Machine-learning estimates, not calculations

- hexagonal YCu5 (10-10) on top of α-Pt2Si (101): estimated r2SCAN+rVV10 interfacial work of separation 3.28 J m-2
- tetragonal CuAlS2 (101) on top of half-Heusler LiZnP (110): estimated r2SCAN+rVV10 interfacial work of separation 0.99 J m-2
- orthorhombic YGe3 (010) on top of kesterite Cu2ZnSnS4 (001): estimated r2SCAN+rVV10 (remark: this method failed a lab check: work of separation) interfacial work of separation 2.67 J m-2
- cubic ThN (100) on top of hexagonal Zr5Al3C (10-10): estimated r2SCAN+rVV10 interfacial work of separation 2.02 J m-2